Estimates, from a fitted model

Update: V₀.₄W₀.₆C (vanadium tungsten carbide) ML-estimated bulk modulus is 329 GPa.
Update: AsCl5 ML-estimated bulk modulus is 7.7 GPa.